Output of a DFT surrogate for materials that may not exist.

With ML-r2SCAN+rVV10, we obtain for non-crystalline (SiO2)0.58(ZnO)0.32(ZrO2)0.1 (remark: a learned potential made the glass) a density of 3.33 g/cm³.